Estimated by a model fitted to DFT

wurtzite GaN, complex of Zn on the Ga site and Cd on the Ga site by ML-HSE -> complex binding energy for Cd_Ga^{0} + Zn_Ga^{0} -> (Cd_Ga–Zn_Ga)^{0} (energy released on pairing) 0.36 eV